Learned estimates of DFT results for materials that may not exist (not calculations)

When Na(O2)2 (space group P4/mbm) is calculated with ML-r2SCAN, the formation energy is -0.5 eV per atom.
We ran ML-r2SCAN on Ag2Au4Sn3 intermetallic (space group C2/m) and found that its formation energy is 0.0 eV per atom.
When Rb2Y2Se3S (space group P3m1) is calculated with ML-r2SCAN+rVV10, the formation energy is -2.1 eV per atom.
When Fr2Ba9Cr4Mo3F44 (space group P-1) is calculated with ML-r2SCAN+U, the formation energy is -3.5 eV per atom.